Estimates, from a fitted model

Table. ML-estimated band-gap energy [eV].
SmAl(SbO4)2 | 3.81
Mg3Sb0.92Sn1.08 | 0.34
NbBiS4 | 1.10
R-3m RbAlS2 | 4.43
LaMnPS | 0.94
NaVCl2O8 | 3.17
In3CuSnSe7 | 1.05
B0.04Mn0.96Br2 | 4.97
Mg0.53Zn0.47O | 4.65
BBr2NaO3Zn2 | 5.88
Ho2GeSe5 | 1.36
Na0.15Cs2.85Er2DyTe6 | 2.13
Li2Tl6Ga2SnTe15 | 0.56
Zn2.3Be0.7P2 | 1.50
Sr0.8Ba0.2Ca2Bi2 | 0.78
Rb4TiSe4 | 2.35
Hg3Bi2S1.9O0.1Cl8 | 3.24
Ca0.15Sr2Cd0.85TeO6 | 4.00
AgHfKS3 | 2.02
K2AgBiF6 | 3.62
Cm Ag2.85Li0.15P11 | 1.44
DyMnGeN3 | 2.06
Ga0.45Cd0.85Sb0.15Te0.55 | 0.90
Fe0.95Ni0.05Si | 0.07